## calcium hafnate/SrHf₀.₂₅Sn₀.₇₅O₃ interface, (001) orientation, at the in-plane lattice constant of PbTiO₃
an ML model of a dielectric-dependent hybrid+SOC results
remark: this method failed a lab check
valence-band offset (CaHfO₃ minus SrHf₀.₂₅Sn₀.₇₅O₃): 0.37 eV

## BLi₂O₃Rb (101) surface (Pnma, orthorhombic), from the bulk band edges
ML-DFT (r2SCAN) results
valence band maximum below the vacuum level: 4.15 eV

## H₇C₆N₃O₂ (001) surface (P2₁/c, monoclinic)
ML-r2SCAN+rVV10 results
γ_surf: 0.19 J/m2

## H4C3N3Cl3O (C2)
ML-r2SCAN+rVV10 results
me*: 4.4 m_0